Estimated by a model fitted to DFT

We ran ML-HSE06 on Ta migration by the vacancy mechanism in SiC [P63mc] (4H, on C's site, paired with a vacancy of C, charge 0) and found that its migration barrier is 4.85 eV.
We ran ML-r2SCAN on the P_Cu–V_Cu complex in Cu [Fm-3m] (fcc) and found that its migration enthalpy is 0.87 eV.
We ran estimated r2SCAN on As hopping via vacancies in La2O3 [P-3m1] (hexagonal, on La's site, paired with a vacancy of La, charge -1) and found that its activation energy for migration is 2.2 eV.
When migration of interstitial lutetium in InP [F-43m] (zinc-blende, charge +3) is calculated with estimated r2SCAN, the kinetic barrier to long-range diffusion is 1.67 eV.